Estimates, from a fitted model

For each compound: ML-estimated thermal conductivity [W m⁻¹ K⁻¹]; ML-estimated enthalpy of formation [eV/atom]; ML-estimated Young's modulus E [GPa]; ML-estimated shear modulus [GPa]; ML-estimated volume per atom [Å³]
CoVS3, 3.1 -0.80 83 33 16.4
BAg3S3 (Pnma), 0.48 -0.24 23.4 9 19.0
EuCoO4, 5.0 -2.09 137 53 12.3
PdCl4, 3.3 -0.41 20.5 7.8 24
K0.5Ag0.5I, 0.41 -0.99 18.0 6.8 37
CsSnP2F9, 0.9 -2.69 18.2 7.4 17.8
Pb0.5Ge0.5S, 0.8 -0.47 44.0 18 23
CdO4Tb2 (C2/m), 2.8 -3.13 132 50 14.8
Ba13Tl3Sn2P9S8, 0.69 -1.41 54 22 30
CsY(WO4)2, 2.5 -2.71 97 38 14.1
Ba0.1Ca0.9SnO3, 3.6 -2.62 217 90 12.5
Ca1.004Mg0.982Fe0.0055Sc0.0055Mn0.003C2O6, 5.8 -2.39 118 47 10.6
SmCs5P3NO10, 0.74 -2.57 45.0 18 19.7
TlAsO2, 1.6 -1.16 33.1 13 18.6
Cd0.13Mn0.87Te, 1.6 -0.53 41.8 16 28
Na8HfN4, 2.7 -0.42 69 29 16.2
Hf0.42Zr0.58B2 (P6/mmm), 110 -1.10 535 240 10.0
Cs2Ni3S4, 1.7 -0.86 30.6 12 24
NaHgAs, 1.1 -0.30 42.5 17 24
Zr1.896Nd0.104Sb, 4.6 -0.83 139 53 23
CdCr6P4, 4.2 -0.41 190 76 13.6
RbAgSe, 0.9 -0.79 36.9 14 28
Sr2TmWO6, 2.4 -3.13 171 66 13.7
Nd2Sn0.92Ge0.08S5, 1.2 -1.68 89 35 22
V3CdAs6, 2.6 -0.35 135 55 17.6
Tl0.94Rb0.06Se (I4/mcm), 0.39 -0.35 30.8 12 29
SbSrTe3, 0.9 -0.80 41.2 16 34
Na2P4PbO12, 1.4 -2.32 69 29 13.1
CoAgSe2 (I-42d), 2.7 -0.27 54 20 19.9
Na3VO4, 2.6 -2.31 61 24 13.6
Ru0.88Ir0.12Se2, 6.7 -0.55 221 90 17.5
Mg3Ga0.4Al1.6Si3O12, 3.6 -3.20 228 90 9.4